Rough figures, taken from calculations and perturbed at random

Formula; Symmetry; System; Theory; Remark; Result
4H-SiC; P63mc; nearest-neighbour configuration of the P_Si substitutional defect and the F_i defect; approximate HSE06; -; complex binding energy with E_F at the valence band's top -0.26 eV
monoclinic HfO2; -; Nb_Hf-F_i complex; approximate HSE06; "Nb_Hf–F_i can rearrange into a lower defect; F_i can rearrange into a lower defect"; binding energy of the -2 complex -0.06 eV